Estimates, from a fitted model

For each compound: ML-estimated refraction index; ML-estimated average volume per atom [Å³ per atom]
H8SnN2F6, 1.44 8.80
Pm-3m Cu3N0.85I0.15O0.396, 2.99 13.44
PrTlP4O12, 1.69 14.05
I-43d Sm2ZnSe4, 2.72 25.8
KNb(HO2)2, 1.75 12.73
P63mc KZn4AsO7, 1.77 13.31
AgGe3BS8, 2.39 21.9
NdSmO3, 2.10 15.19
O12Rb2S3Sr2, 1.56 15.27
LiYSe2, 2.48 23.3
ordered Zn0.5Hg1.5SO5, 1.86 13.63
P213 Cs2Cd2W3O12, 1.80 18.13
Zn0.986Se0.7399S0.0151Sm0.259, 3.20 21.9
PrH2ClO2, 1.83 12.89
Al2GeS5, 2.32 21.4
BiVS4, 3.60 21.7
Rb2Cu2S3O12, 1.62 14.02
CaH4SeO6, 1.56 10.94
Dy2Mn2Ru2O11, 2.85 11.36
As2Pd5I2F18, 1.76 16.29
Ca2Mn2P2O, 3.05 17.66
Mg0.05Ga1.95O3, 1.92 10.45
CdSe0.43S0.57, 2.43 26.3
Rb2Ti0.74Pb0.26Br6, 2.00 33.8
Rb2K2TeO5, 1.63 18.57
Na2Ca2(SO4)3, 1.54 12.84
Fe3Al2Ge3O12, 1.92 10.03